Learned estimates of DFT results (not first-principles results)

According to ML-r²SCAN+rVV10, ordered Rb$_{0.5}$K$_{0.5}$CdAs [Cm, no. 8] (remark: without LO-TO splitting) has an ω$_{max}$(Γ) of 187 cm⁻¹.

According to ML-r²SCAN+rVV10, the (121) surface of LiCu2InS4 [I-4] has a workfunction of 5.67 eV.

At the ML-RPBE level, the (010) surface of Mn2Al3Si3 [P21/c] shows a ΔE$_{ads}$(CH$_3$) at the RPBE level of 0.50 eV.

At the ML-DFT-r2SCAN level, the NaPbTaTcO$_6$ (110) surface [F-43m, no. 216] shows an ionization potential of 4.78 eV.

According to ML-HSE06 + spin-orbit coupling, GaAs0.5625Sb0.4375/In0.1875Al0.8125As0.4375P0.5625 on InP(001) (remark: this method failed a lab check) has a VBM of GaAs$_{0.5625}$Sb$_{0.4375}$ relative to In$_{0.1875}$Al$_{0.8125}$As$_{0.4375}$P$_{0.5625}$ of 0.84 eV.

At the ML-DFT-r2SCAN level, the Ca$_7$Si$_{13}$ (100) surface [Cmcm, no. 63] shows a workfunction of 3.29 eV.

According to ML-r²SCAN with hybrid band edges, the amorphous Mg$_{0.9}$Ho$_{0.1}$O$_{1.05}$–GaN interface (remark: a learned potential made the glass; this method failed a lab check; 4f levels left out) has a CBM of Mg$_{0.9}$Ho$_{0.1}$O$_{1.05}$ relative to GaN of 0.94 eV.

According to ML-r²SCAN with HSE06 band edges, Ga incorporated on the Ge sublattice (Ga$_\text{Ge}$) in Y$_3$CuGeSe$_7$ [P6$_3$, no. 173] (remark: further charges may be stable) has a (1-/0) charge transition level above the VBM of 0.11 eV.

According to ML-r²SCAN, quasi-harmonic to first order, Y$_2$ZrNbN$_4$ [P2/m, no. 10] has a direction-averaged linear expansion coefficient α$_L$(300 K) computed with the r2SCAN functional of 7.6 ppm/K.

At the ML-DFT-HSE06 level, GePo$_7$O$_{16}$ [P-1, no. 2] shows a predicted energy gap of 3.79 eV.

According to ML-r²SCAN with HSE06 band edges, the ZrIr$_2$/ZnO(000-1) metal-semiconductor junction (remark: this method failed a lab check) has a Schottky barrier Φ$_n$ of 0.15 eV.

At the ML-r²SCAN+rVV10 level, Zr$_5$Si$_3$(0001) grown on SnO$_2$(101) (remark: this method failed a lab check) shows a work of separation (WoS) of 4.63 J m⁻².